Approximate values from a learned model for materials that may not exist

At the ML-r2SCAN with hybrid band edges level, Nb0.7Si0.3O2.35 in contact with SiGe (remark: a learned potential made the glass; this method failed a lab check) shows a conduction-band edge of Nb0.7Si0.3O2.35 above that of SiGe of 0.6 eV.
According to ML-r2SCAN with hybrid band edges, Sr0.9Sm0.1O1.05 in contact with Si3Ge (remark: a learned potential made the glass; this method failed a lab check; 4f levels left out) has a conduction-band edge of Sr0.9Sm0.1O1.05 above that of Si3Ge of 1.1 eV.
According to ML-r2SCAN with hybrid band edges, La0.7Ba0.3O1.35 in contact with GaN (remark: a learned potential made the glass; this method failed a lab check) has a conduction-band edge of La0.7Ba0.3O1.35 above that of GaN of 1.4 eV.
According to ML-r2SCAN with hybrid band edges, amorphous La0.7B0.3O1.5 on InAs (remark: a learned potential made the glass; this method failed a lab check) has a conduction-band edge of La0.7B0.3O1.5 above that of InAs of 3.7 eV.
At the ML-r2SCAN with hybrid band edges level, HfO1.45N0.36 in contact with WS2 monolayer (remark: a learned potential made the glass; this method failed a lab check) shows a conduction-band edge of Hf1O1.45N0.36 above that of WS2 of 1.7 eV.
At the ML-r2SCAN with hybrid band edges level, Ba0.5Zn0.5O0.73N0.18 in contact with 4H-SiC (remark: a learned potential made the glass; this method failed a lab check) shows a conduction-band edge of Ba0.5Zn0.5O0.73N0.18 above that of 4H-SiC of -0.8 eV.
At the ML-r2SCAN with hybrid band edges level, amorphous Nb0.9Lu0.1O2.4 on 4H-SiC (remark: a learned potential made the glass; this method failed a lab check) shows a conduction-band edge of Nb0.9Lu0.1O2.4 above that of 4H-SiC of -0.2 eV.
According to ML-r2SCAN with hybrid band edges, Nb0.9Hf0.1Se2.45 in contact with GaN (remark: a learned potential made the glass; this method failed a lab check) has a conduction-band edge of Nb0.9Hf0.1Se2.45 above that of GaN of 0.8 eV.
At the ML-r2SCAN with hybrid band edges level, Al0.6Mg0.4O1.3 in contact with 4H-SiC (remark: a learned potential made the glass; this method failed a lab check) shows a conduction-band edge of Al0.6Mg0.4O1.3 above that of 4H-SiC of 0.7 eV.
At the ML-r2SCAN with hybrid band edges level, Y0.6Ge0.4O1.24N0.31 in contact with MoS2 monolayer (remark: a learned potential made the glass; this method failed a lab check) shows a conduction-band edge of Y0.6Ge0.4O1.24N0.31 above that of MoS2 of 2.4 eV.
According to ML-r2SCAN with hybrid band edges, NbTaO5 in contact with WSe2 monolayer (remark: a learned potential made the glass; this method failed a lab check) has a conduction-band edge of NbTaO5 above that of WSe2 of -0.2 eV.
According to ML-r2SCAN with hybrid band edges, Hf0.6Ti0.4O2 in contact with InP (remark: a learned potential made the glass; this method failed a lab check) has a conduction-band edge of Hf0.6Ti0.4O2 above that of InP of 1.8 eV.